Q: What does ML-r2SCAN give for Li<sub>2</sub>CdGeTe<sub>4</sub> [Pc]?
A: The longitudinal sound velocity is 2.97 km s⁻¹.

Task: estimate the ML-r2SCAN+rVV10 result for C14H14N8NiTe2 [P21/c].
Answer: ΔE to next VB (same spin) 0.016 eV